Estimates for ideal, clean interfaces

Task: estimate the estimated r2SCAN+rVV10 result for AlP(110) with a HfSi₂(021) overlayer (remark: this method failed a lab check: work of separation).
Answer: work of separation W_sep 1.2 J m-2

Q: What does estimated r2SCAN+rVV10 give for Fm-3m SrO(100) on F-43m ScAuSn(110)?
A: The work of separation W_sep is 1 J m-2.